Predictions of a model fitted to DFT for known or invented materials

[ML-r²SCAN+rVV10 with HSE06 band edges] Ga(010)/Y2SiO5(001) (X2 oxyorthosilicate type): Schottky barrier to the conduction band = 3.02 eV
[ML-r²SCAN+rVV10 with HSE06 band edges] Pb(001)/In2O3(11−20) (corundum structure): Schottky barrier to the conduction band = -0.63 eV
[ML-r²SCAN+rVV10 with HSE06 band edges] Rh(001) on ZrO2(−111) (baddeleyite structure): Schottky barrier to the conduction band = 2.03 eV
[ML-r²SCAN+rVV10 with HSE06 band edges] CuAu(101)/Ga2O3(01−12) (corundum structure): Schottky barrier to the conduction band = 1.52 eV
[ML-r²SCAN+rVV10 with HSE06 band edges] Ta(110)/La2SiO5(−101) (X1 oxyorthosilicate type): Schottky barrier to the conduction band = 2.02 eV
[ML-r²SCAN+rVV10 with HSE06 band edges] Y(0001)/Al2O3(01−12) (corundum structure): Schottky barrier to the conduction band = 3.03 eV
[ML-r²SCAN+rVV10 with HSE06 band edges] Pt(001)/KCl(001) (rock salt type): Schottky barrier to the conduction band = 3.32 eV
[ML-r²SCAN+rVV10 with HSE06 band edges] V(110) on Y2Si2O7(111) (thortveitite structure): Schottky barrier to the conduction band = 1.81 eV
[ML-r²SCAN+rVV10 with HSE06 band edges] CuPd(110)/Ta2O5(111) (B-type pentoxide type): Schottky barrier to the conduction band = 1.38 eV
[ML-r²SCAN+rVV10 with HSE06 band edges] Ir(001)/CaF2(110) (fluorite type): Schottky barrier to the conduction band = 4.88 eV
[ML-r²SCAN+rVV10 with HSE06 band edges] Ru(0001)/Li2O(111) (antifluorite type): Schottky barrier to the conduction band = 5.19 eV
[ML-r²SCAN+rVV10 with HSE06 band edges] Ru(0001)/Si2N2O(110) (sinoite type): Schottky barrier to the conduction band = 4.23 eV
[ML-r²SCAN+rVV10 with HSE06 band edges] Ti(0001)/Sr-terminated SrHfO3(101) (orthorhombic perovskite type): Schottky barrier to the conduction band = 1.23 eV
[ML-r²SCAN+rVV10 with HSE06 band edges] Rh(001)/LaAlO3(10−10) (rhombohedral perovskite type): Schottky barrier to the conduction band = 2.40 eV
[ML-r²SCAN+rVV10 with HSE06 band edges] Rh(111)/HfGeO4(001) (scheelite type): Schottky barrier to the conduction band = 2.33 eV
[ML-r²SCAN+rVV10 with HSE06 band edges] Ga(010) on PbWO4(001) (scheelite structure): Schottky barrier to the conduction band = 1.18 eV
[ML-r²SCAN+rVV10 with HSE06 band edges] V(110) on In2O3(11−20) (corundum structure): Schottky barrier to the conduction band = -0.72 eV
[ML-r²SCAN+rVV10 with HSE06 band edges] Cd(0001)/YAlO3(001) (orthorhombic perovskite type): Schottky barrier to the conduction band = 3.31 eV
[ML-r²SCAN+rVV10 with HSE06 band edges] Ir(111) on LaPO4(001) (monazite structure): Schottky barrier to the conduction band = 3.91 eV
[ML-r²SCAN+rVV10 with HSE06 band edges] Zn(0001)/BaO(001) (rock salt type): Schottky barrier to the conduction band = 1.25 eV
[ML-r²SCAN+rVV10 with HSE06 band edges] Mg(0001)/ZnWO4(010) (wolframite type): Schottky barrier to the conduction band = 0.29 eV
[ML-r²SCAN+rVV10 with HSE06 band edges] Ni(001)/Si2N2O(110) (sinoite type): Schottky barrier to the conduction band = 4.16 eV
[ML-r²SCAN+rVV10 with HSE06 band edges] Os(0001)/TiO2-terminated BaTiO3(001) (cubic perovskite type): Schottky barrier to the conduction band = 0.19 eV
[ML-r²SCAN+rVV10 with HSE06 band edges] Nb(110)/HfGeO4(112) (scheelite type): Schottky barrier to the conduction band = 2.15 eV
[ML-r²SCAN+rVV10 with HSE06 band edges] Al(111)/SiO2(100) (rutile structure): Schottky barrier to the conduction band = 2.10 eV
[ML-r²SCAN+rVV10 with HSE06 band edges] NiAl(110)/Sc2Si2O7(110) (thortveitite type): Schottky barrier to the conduction band = 1.79 eV
[ML-r²SCAN+rVV10 with HSE06 band edges] W(110)/MgF2(101) (rutile type): Schottky barrier to the conduction band = 3.10 eV
[ML-r²SCAN+rVV10 with HSE06 band edges] CuZn(110)/In2O3(01−12) (corundum structure): Schottky barrier to the conduction band = -0.12 eV
[ML-r²SCAN+rVV10 with HSE06 band edges] RuAl(110)/ZnTiO3(10−14) (ilmenite type): Schottky barrier to the conduction band = 1.38 eV
[ML-r²SCAN+rVV10 with HSE06 band edges] Rh(111)/Li3PO4(010) (lithiophosphate type): Schottky barrier to the conduction band = 4.51 eV
[ML-r²SCAN+rVV10 with HSE06 band edges] Zn(0001)/MgTiO3(0001) (ilmenite type): Schottky barrier to the conduction band = 1.73 eV
[ML-r²SCAN+rVV10 with HSE06 band edges] Rh(001)/Ta2O5(100) (B-type pentoxide type): Schottky barrier to the conduction band = 1.36 eV